Machine-learning estimates, not calculations

1. Pm-3n V3Sb(100) on I41/amd WB(001): ML-r²SCAN+rVV10 work of separation 4.1 J/m²
2. cubic SrTiO3(110)/orthorhombic Ag2SO4(011) stack: ML-r²SCAN+rVV10 work of separation 1.4 J/m²
3. tetragonal Hf3Si2(100)/β-Mo2N(100) stack: ML-r²SCAN+rVV10 work of separation 3.4 J/m²
4. Fm-3m Pd(111) on P213 RuGe(110): ML-r²SCAN+rVV10 (remark: this method failed a lab check: work of separation) work of separation 3.5 J/m²
5. P-421c Pd4S(100) on Pnnm CuSe2(010): ML-r²SCAN+rVV10 work of separation 1.9 J/m²
6. cubic V3Ge(110)/rhombohedral Bi(01-12) stack: ML-r²SCAN+rVV10 work of separation 2.7 J/m²
7. tetragonal TaAs(103)/AlB2-type YSi2(10-10) stack: ML-r²SCAN+rVV10 work of separation 1.6 J/m²
8. P63/mmc Mo2GaC(10-10) on R-3m CuInO2(01-12): ML-r²SCAN+rVV10 (remark: this method failed a lab check: work of separation) work of separation 1.1 J/m²
9. orthorhombic CaCl2(010)/cubic Cs2TeCl6(110) stack: ML-r²SCAN+rVV10 work of separation 0.2 J/m²
10. P213 RhSi(111) on P63/mmc C(0001): ML-r²SCAN+rVV10 work of separation 0.6 J/m²
11. tetragonal Zr2Ni(211)/orthorhombic IrGe(101) stack: ML-r²SCAN+rVV10 work of separation 4.2 J/m²
12. Pt-terminated delafossite-type PtCoO2(0001) covered by AgMg(110): ML-r²SCAN+rVV10 (remark: this method has passed no lab check, and failed one on pairs that react) work of separation 4.3 J/m²